{"compound": "spinel CdSc2Se4", "system": "Cd_Sc + Sc_Cd antisite pair, charge: 0", "method": "ML-r2SCAN", "formation energy of a close antisite pair [eV]": 1.16}
{"compound": "HoNiSi", "space_group": "Pnma", "system": "Ni and Si on each other's sites, charge: 0", "method": "ML-r2SCAN", "formation energy of a close antisite pair [eV]": 1.80}